ML estimates for known or invented materials:

Calculations on a neutral Mg vacancy in AgMgVO4 (space group Pnma) (Mg-rich limit) with ML-r²SCAN yield an energy of formation of 7.84 eV. Calculations on a neutral Te vacancy in Cu5Sb4Te5 (space group R3m) (Te-rich limit) with ML-r²SCAN yield an energy of formation of 1.30 eV. With ML-r²SCAN, we obtain for a neutral Sn vacancy in Mg8In3Sn2 (space group Cmmm) (Sn-rich limit) an energy of formation of 1.91 eV. Calculations on a neutral O vacancy in PbScIn5Hf(AuO3)8 (space group R3) (O-rich limit) with ML-r²SCAN yield an energy of formation of 1.63 eV. With ML-r²SCAN+rVV10, we obtain for a neutral Cu vacancy in CuZn2AlSe4 (space group I-4) (Cu-rich limit) an energy of formation of 0.47 eV. With ML-r²SCAN, we obtain for a neutral Ge vacancy in HfFeGe2 (space group Pbam) (Ge-rich limit) an energy of formation of 1.22 eV. Calculations on a neutral La vacancy in LaAgIn (space group P-62m) (La-rich limit) with ML-r²SCAN yield an energy of formation of 2.89 eV. With ML-r²SCAN+rVV10, we obtain for a neutral O vacancy in Sr4Cu2O7 (space group P21/c) (O-rich limit) an energy of formation of 1.59 eV. Calculations on a neutral Cs vacancy in CsLaS2 (space group R-3m) (Cs-rich) with ML-r²SCAN yield an energy of formation of 3.92 eV. With ML-r²SCAN, we obtain for a neutral Zn vacancy in La2BaZn (space group P4/mmm) (Zn-rich limit) an energy of formation of 1.01 eV. Calculations on a neutral O vacancy in BaHf2ZrSiO9 (space group I4mm) (O-rich limit) with ML-r²SCAN yield an energy of formation of 6.24 eV. With ML-r²SCAN, we obtain for a neutral Ba vacancy in Ba6Fe25Se27 (space group P-4m2) (Ba-rich) an energy of formation of 3.48 eV. Calculations on a neutral La vacancy in LaAg8Te2S4 (space group P21/c) (La-rich limit) with ML-r²SCAN+rVV10 yield an energy of formation of 6.90 eV. Calculations on a neutral O vacancy in LiZnAl4As6O16 (space group R-3m) (O-rich limit) with ML-r²SCAN yield an energy of formation of 3.06 eV. With ML-r²SCAN, we obtain for a neutral F vacancy in K3InC12O12F18 (space group P-3) (F-rich limit) an energy of formation of 4.41 eV. With ML-r²SCAN, we obtain for a neutral B vacancy in tau-Co23B6 (B-rich limit) an energy of formation of 1.49 eV. With ML-r²SCAN+U, we obtain for a neutral O vacancy in MnSiB2O6 (space group R3m) (O-rich limit) an energy of formation of 6.22 eV. With ML-r²SCAN, we obtain for a neutral S vacancy in Al16Si8Se7S (space group I-4) (S-rich limit) an energy of formation of 4.11 eV. Calculations on a neutral O vacancy in CaCo(SiO3)2 (space group R-3) (O-rich limit) with ML-r²SCAN+U yield an energy of formation of 6.21 eV. Calculations on a neutral O vacancy in Ca2PbO4 (space group R-3) (O-rich) with ML-r²SCAN yield an energy of formation of 2.45 eV. Calculations on a neutral N vacancy in LiGe2N3 (space group Cmcm) (N-rich limit) with ML-r²SCAN yield an energy of formation of 2.08 eV. Calculations on a neutral S vacancy in CuPdS2 (space group I-42d) (S-rich limit) with ML-r²SCAN yield an energy of formation of 1.66 eV. Calculations on a neutral S vacancy in Au2ZnRaS4 (space group Pmn21) (S-rich limit) with ML-HSE06 yield an energy of formation of 0.57 eV. Calculations on a neutral Te vacancy in K2HfTe2S (space group Immm) (Te-rich limit) with ML-r²SCAN+rVV10 yield an energy of formation of 3.13 eV.